Values estimated by a neural network for real and hypothetical materials (not simulated directly)

According to ML-DFT-PBEsol, the (081) surface plane of orthorhombic Ti3Ca7N2 [Cmmm, orthorhombic] has a surface energy γ of 0.7 J m⁻². According to ML-r2SCAN+rVV10, P63/mmc Ti(0001) on P63mc PbI2(0001) [4H polytype] (remark: this method failed a lab check) has an ideal work of separation (W_sep) of 1.5 J m⁻².